Estimated by a model fitted to DFT

## hexagonal AlN(10-10)/rhombohedral MgCO3(10-14) interface
ML-predicted r2SCAN+rVV10 results
work of separation per unit area: 1.2 J/m2

## fcc Ag(111)/tetragonal CrO2(101) interface
ML-predicted r2SCAN+rVV10 results
work of separation per unit area: 1.4 J/m2

## tetragonal SnO2(110)/cubic Ca3BiN(110) interface
ML-predicted r2SCAN+rVV10 results
work of separation per unit area: 1.8 J/m2

## orthorhombic Y3Ge4(001)/cubic ZrIr3(111) interface
ML-predicted r2SCAN+rVV10 results
work of separation per unit area: 3.4 J/m2